Estimated by a model fitted to DFT

## Bi₃Se₄ (0001)/TbHg (111)
surrogate r2SCAN+rVV10 results
work of separation: 2.81 J/m²

## P63/mmc Mo2GaC(0001) on Pa-3 RuTe2(111)
surrogate r2SCAN+rVV10 results
remark: this method failed a lab check: work of separation
work of separation: 3.03 J/m²